Learned estimates of DFT results.

Compound & Symmetry & Functional & c_V(298 K) [J/g·K] \\
\hline
AgGa2O4 & P-42m, #111 & ML-r2SCAN & 0.438 \\
CaAlO(BO3) & Ccc2, #37 & ML-r2SCAN & 0.781 \\
zinc sulfate & P2_1/c, #14 & ML-r2SCAN & 0.598 \\
Ti3MoN4 & R-3c & ML-r2SCAN & 0.511 \\
MgMn(SeO4)2 & I-4m2, #119 & ML-r2SCAN+U & 0.605 \\
SrGa2TeSe3S2 & P-1, #2 & ML-r2SCAN+rVV10 & 0.321 \\
MgGa2GeO6 & R-3m & ML-r2SCAN & 0.544 \\
SrNi2(VO4)2 & P-1, #2 & ML-r2SCAN+U & 0.557 \\
Cs4(CN)I3 & R3m & ML-r2SCAN+rVV10 & 0.222 \\
Zr6Te11 & Pmm2, #25 & ML-r2SCAN & 0.211 \\
BaAs2F12 & P-1, #2 & ML-r2SCAN+rVV10 & 0.573 \\
BiSc3O6 & R-3m, #166 & ML-r2SCAN+rVV10 & 0.451 \\